At the ML-r2SCAN+rVV10 level, GdYGeBiS6 (P21212, #18) shows an elastic constant (C12) of 38 GPa.

At the ML-r2SCAN+rVV10 with HSE06 band edges level, interstitial H in Sr3SeS2 (Immm) (in the growth that favours it most) (remark: further charges may be stable) shows a formation energy with Fermi level at valence band top (charge +1) of 0.07 eV.